formula; method; remark; formation energy [eV atom⁻¹]
amorphous As0.14Sb0.26S0.6; ML-r²SCAN+D3; a learned potential made the glass; -0.15
amorphous Y62S26Mg12 oxide; ML-r²SCAN; a learned potential made the glass; -3.31
amorphous Si55Ta33Sr12 oxynitride with 40% N; ML-r²SCAN; a learned potential made the glass; -2.16
amorphous Al0.46Y0.27Si0.27O1.635; ML-r²SCAN; a learned potential made the glass; -3.27
amorphous Si0.31Se0.06S0.63; ML-r²SCAN+D3; a learned potential made the glass; -0.58
amorphous Si55Al31Y14 oxynitride with 22% N; ML-r²SCAN; a learned potential made the glass; -2.64
amorphous Ge0.11Te0.2Se0.69; ML-r²SCAN+D3; a learned potential made the glass; 0.01
amorphous Al0.34Si0.32La0.22Ta0.12O1.78; ML-r²SCAN; a learned potential made the glass; -3.20